- Os(10-10) on a SnS2(0001) substrate: ML-r2SCAN+rVV10 (remark: this method failed a lab check) interfacial work of separation 2.78 J/m^2
- RhSi(100) on an AgSbF6(100) substrate: ML-r2SCAN+rVV10 (remark: this method failed a lab check) interfacial work of separation 0.89 J/m^2
- cubic GeTe(100) on a BaSe(100) substrate: ML-r2SCAN+rVV10 (remark: this method failed a lab check) interfacial work of separation 0.52 J/m^2
- Si2CN4(100) on a LiF(100) substrate: ML-r2SCAN+rVV10 (remark: this method failed a lab check) interfacial work of separation 0.66 J/m^2
- NiTe2(0001) on a SrRuO3(010) substrate: ML-r2SCAN+rVV10 (remark: this method failed a lab check) interfacial work of separation 1.07 J/m^2
- KCuO2(010) on a BaZnO2(10-10) substrate: ML-r2SCAN+rVV10 (remark: this method failed a lab check) interfacial work of separation 0.82 J/m^2
- Bi2TeO6(010) on a K2Se(110) substrate, fit 2: ML-r2SCAN+rVV10 (remark: this method failed a lab check) interfacial work of separation 1.01 J/m^2
- BeSe(110) on a Mg2Sn(111) substrate: ML-r2SCAN+rVV10 (remark: this method failed a lab check) interfacial work of separation 0.34 J/m^2
- ZrMo2(111) on an YGe3(010) substrate: ML-r2SCAN+rVV10 (remark: this method failed a lab check) interfacial work of separation 5.04 J/m^2
- AlGaAs2(100) [zincblende (110)] on a ScAl3(111) substrate: ML-r2SCAN+rVV10 (remark: this method failed a lab check) interfacial work of separation 1.59 J/m^2
- Ta(110) on a Ti5Si3(0001) substrate: ML-r2SCAN+rVV10 (remark: this method failed a lab check) interfacial work of separation 4.33 J/m^2
- CoSn2(101) on a cubic CdSe(110) substrate, fit 2: ML-r2SCAN+rVV10 (remark: this method failed a lab check) interfacial work of separation 0.62 J/m^2
- Ag2BaGeS4(001) on a Ga2Se3(010) substrate: ML-r2SCAN+rVV10 (remark: this method failed a lab check) interfacial work of separation 0.53 J/m^2
- RbHoO2(0001) on a SrCuAs(11-20) substrate, fit 3: ML-r2SCAN+rVV10 (remark: this method failed a lab check) interfacial work of separation 0.28 J/m^2
- Lu2Si2O7(010) on a WC(10-11) substrate: ML-r2SCAN+rVV10 (remark: this method failed a lab check) interfacial work of separation 2.25 J/m^2
- Cmc21 Zn2PN3(100) on Fm-3m Al(111): ML-r2SCAN+rVV10 (remark: this method failed a lab check) interfacial work of separation 1.80 J/m^2